Surrogate-model predictions

Within estimated r2SCAN+rVV10, an Al(111) coating on Nb₂C(011̄2) (anti-CdI2 structure) (remark: this method has passed no lab check, and failed one on pairs that react) is found to have an ideal work of separation of 3.27 J/m2. I4/mmm TiAl3(101) on Pnma Mg2SiO4(100) was studied in estimated r2SCAN+rVV10 (remark: this method failed a lab check: work of separation), where its ideal work of separation equals 1.25 J/m2. Within estimated r2SCAN+rVV10, I4/mmm ZrH2(101) on I4/mcm Co2B(101) is found to have an ideal work of separation of 3.15 J/m2. Within estimated r2SCAN+rVV10, P4mm BaTiO3(210) on Fd-3m Ge(110) is found to have an ideal work of separation of 0.92 J/m2. Within estimated r2SCAN+rVV10, tetragonal Zr₂Si(211) deposited on cubic SrF₂(111) (remark: this method failed a lab check: work of separation) is found to have an ideal work of separation of 0.8 J/m2. hexagonal LiPd(0001) deposited on rhombohedral TlBiS₂(0001) was studied in estimated r2SCAN+rVV10 (remark: this method failed a lab check: work of separation), where its ideal work of separation equals 0.64 J/m2. Fm-3m Ag(100) on I41md NbP(101) was studied in estimated r2SCAN+rVV10, where its ideal work of separation equals 2.24 J/m2. a K(110) coating on Li₃PO₄(110) (lithiophosphate structure) was studied in estimated r2SCAN+rVV10 (remark: this method failed a lab check: a work of adhesion's change between two substrates), where its ideal work of separation equals 0.39 J/m2. Sr(111) on B-ended ReB2(0001) (rhenium diboride structure) was studied in estimated r2SCAN+rVV10 (remark: this method has passed no lab check, and failed one on pairs that react), where its ideal work of separation equals 2.35 J/m2. Within estimated r2SCAN+rVV10, tetragonal MoSi₂(110) deposited on hexagonal WB₂(0001) is found to have an ideal work of separation of 5.03 J/m2. Within estimated r2SCAN+rVV10, Pnnm PtGe2(110) on Cmcm Sr3Sn2O7(100) (remark: this method failed a lab check: work of separation) is found to have an ideal work of separation of 0.96 J/m2. orthorhombic BiTi₈O₇(010) deposited on orthorhombic Ti₃B₄(001) was studied in estimated r2SCAN+rVV10, where its ideal work of separation equals 2.88 J/m2.